Estimated by a model fitted to DFT

## cubic HfN(100)/trigonal CaI2(0001) junction
surrogate r²SCAN+rVV10 results
remark: this method failed a lab check: work of separation
work of separation (WoS): 0.37 J/m2

## fcc Al(110)/orthorhombic TiSi(110) junction
surrogate r²SCAN+rVV10 results
work of separation (WoS): 2.21 J/m2

## rhombohedral B6P(10-11)/trigonal BaSb2O6(10-11) junction
surrogate r²SCAN+rVV10 results
work of separation (WoS): 2.63 J/m2

## cubic CoSi2(111)/α-Ga(100) junction
surrogate r²SCAN+rVV10 results
work of separation (WoS): 1.85 J/m2

## cubic IrP3(110)/half-Heusler HoAuSn(110) junction
surrogate r²SCAN+rVV10 results
work of separation (WoS): 2.37 J/m2

## Fm-3m TiN(100) on P-3m1 Sc2C(10-10)
surrogate r²SCAN+rVV10 results
work of separation (WoS): 1.58 J/m2

## rock-salt ErAs(100)/cubic CaS(100) junction
surrogate r²SCAN+rVV10 results
remark: this method failed a lab check: work of separation
work of separation (WoS): 1.4 J/m2

## bcc Na(100)/tetragonal Ta2Si(101) junction
surrogate r²SCAN+rVV10 results
work of separation (WoS): 1.22 J/m2